Rough figures, taken from calculations and perturbed at random

crystal  space group  system  method  remark  result
monoclinic HfO2  P21/c  complex of Sr occupying one Hf site and a single La atom replacing Hf at nearest-neighbour separation  approximate HSE06  the host may rearrange around La_Hf–Sr_Hf(0); the host may rearrange around La_Hf–Sr_Hf(-1)  location of ε(0/-1) above the valence band edge 0.61 eV
alpha-quartz SiO2  P3221  nearest-neighbor pair of Mg on the Si site and a Hf atom occupying a Si site  approximate HSE06  -  charge transition level (-1/-2) below the conduction band minimum 4.26 eV